ML estimates for known or invented materials.

Cu8Sn2S [Immm] | ML-r²SCAN | interband ε2 (3 eV) 12
tetragonal ZnFe2Th3 [P4/mmm] | ML-r²SCAN | interband ε2 (3 eV) 15